compound, symmetry, system, functional, remark, result
"Pnnm InS(101) on R3m MoS2(0001), fit 2", -, -, ML-r2SCAN+rVV10 with HSE06 band edges, -, valence offset (film less substrate) 0.15 eV
YRhWO6, "P4mm, no. 99", 300 K, ML-r²SCAN, -, isotopically pure lattice thermal conductivity 9.3 W/(m K)
MoPoTe, "P63mc, no. 186", -, ML-r²SCAN, -, mean lattice thermal conductivity with one isotope of each element at 300 K by the Boltzmann equation in r2SCAN 11.6 W/(m K)
Y4RhAg, "F-43m, no. 216", -, ML-r²SCAN, -, resistivity at 300 K 243 μΩ cm
ScAl3Co2B6O18, R3m, -, ML-r²SCAN, -, bulk modulus 228 GPa
bcc Cr, -, dilute-limit Hf incorporation, ML-r²SCAN, -, heat of solution from its element 1.44 eV
Zn6GaNi5Ag6, "P42/mmc, no. 131", -, ML-r²SCAN, -, shear modulus 38.0 GPa
Zn4Pt3Cu, "R-3m, no. 166", "neutral V_{Pt}, μ_Pt at the Pt-rich limit", ML-r²SCAN, -, formation energy 0.96 eV
ScTi2B4, "I4/mmm, no. 139", "migration of the B vacancy, path: the easiest", ML-r2SCAN on a learned potential's paths, -, migration barrier 1.71 eV
YAs3O9 (10-2) surface, "P21/m, no. 11", -, ML-r²SCAN, -, ionization potential 7.77 eV
Ag8AlO4 (100) surface, "Ibam, no. 72", -, ML-r²SCAN, -, work function 5.17 eV
Ca2Rh4CuLa3, P-4m2, -, ML-r²SCAN, -, plasma frequency 2.79 eV
Ba2Sb, "I4/mmm, no. 139", -, ML-PBEsol+SOC, -, resistivity at 300 K 132 μΩ cm
Co2Ge3O10, P21/c, "neutral O vacancy, O-rich", ML-r²SCAN, -, formation energy 1.54 eV
LiMgPdSn, "F-43m, no. 216", -, ML-r2SCAN+rVV10, -, shear modulus 43.1 GPa
FrH, R-3m, -, ML-r²SCAN, -, bulk modulus 9.8 GPa
Y6TeO12, "R-3, no. 148", Sb_{Te}, ML-DD-RSH-CAM, further charges may be stable, transition level above valence band (+1/0) 1.09 eV
Y5Rh2Al, "I4/mcm, no. 140", -, ML-r²SCAN, -, estimated band gap 0.00 eV
CuInTe2(001) (I-42d) on an InOF(011) (Fddd) substrate, -, -, ML-r2SCAN+rVV10, this method failed a lab check, work of separation 0.64 J/m²
NiAu2TiO6, "R3, no. 146", -, ML-r2SCAN+U, -, hole mass 3.7 m_e
Fe3RhSb8 (010) surface, "P2/m, no. 10", -, ML-r²SCAN, -, work function 4.63 eV
YFe4As2, "P42/mnm, no. 136", "neutral V_{As}, μ_As at the As-rich limit", ML-r²SCAN, -, formation energy 2.89 eV
Ba0.5Sr0.5Zr0.25Hf0.75O3/CaZr0.5Ge0.5O3 on AgNbO3(001), -, -, an ML model of a dielectric-dependent hybrid+SOC, this method failed a lab check, electron barrier from the first layer into the second 0.73 eV
ScAl3 deposited on SiGe(110), -, -, ML-r²SCAN, -, interface energy 0.81 J/m²